At the ML-DFT (r2SCAN) level, glassy Nb5B22C73 (at.%) (remark: a learned potential made the glass) shows a density of 4.71 g/cm³.
At the ML-r2SCAN+rVV10 with HSE06 band edges level, Ni(111) on LaInO3(010) shows an electron barrier of 1.99 eV.
At the ML-DFT (r2SCAN) level, Bi2ScAlO6 [P21/c] shows a mean electron effective mass of 0.61 electron masses.
At the ML-DFT (r2SCAN) level, orthorhombic CoRuSi [Pmc2_1] shows a predicted band gap of 0.00 eV.
At the ML-r2SCAN+rVV10 level, amorphous Hf78Al22 oxynitride with 42% N (remark: a learned potential made the glass) shows a density of 8.88 g/cm³.
According to an ML model of a dielectric-dependent hybrid+SOC, β-In0.5Ga1.5O3/β-In0.25Ga1.75O3 on β-Ga2O3(010) (remark: this method failed a lab check) has an electron barrier from the first layer into the second of 0.27 eV.
According to ML-hybrid DFT (HSE06), the (0 1 0) facet of monoclinic bismuth disulfide (BiS2) [C2/m] (from the bulk band edges) has an ionization potential of 5.60 eV.
At the ML-r2SCAN+rVV10 level, LaY2AlGa2Se9 [Pc] shows a formation energy of -1.52 eV per atom.
At the ML-r2SCAN+rVV10 level, monoclinic C7H2Sc2O6 [C2/c] shows a hole mass of 5.2 m_e.
At the ML-r2SCAN+rVV10 with HSE06 band edges level, the orthorhombic CuTe(001)/monoclinic Al2Ge2O7(100) interface (remark: this method failed a lab check) shows an electron barrier of 1.25 eV.
According to ML-DFT (r2SCAN), orthorhombic Au2Pd [Cmmm] has a bulk modulus of 166 GPa.
At the ML-r2SCAN with HSE06 band edges level, interstitial bromine in dirhodium trioxide(II) (in the growth that favours it most) (remark: further charges may be stable) shows a formation energy with Fermi level in mid gap of 8.19 eV.
At the ML-r2SCAN+rVV10 with HSE06 band edges level, Fm-3m K2Pt(110) on P-3m1 La2O3(0001) shows a valence offset (film less substrate) of 1.80 eV.
At the ML-r2SCAN+rVV10 level, a two-layer PbAsSe3 slab (remark: this method failed a lab check) shows a work of separation of 0.308 J/m².
According to ML-hybrid DFT (HSE06), a silicon atom occupying a zinc lattice site in orthorhombic P2Sr2Zn [Cmc2_1] (remark: further charges may be stable) has a transition level above valence band (+1/0) of 0.98 eV.
At the ML-r2SCAN and r2SCAN+rVV10 level, CsRbYb2Bi2 [P4mm] shows an electronic permittivity of 7.07.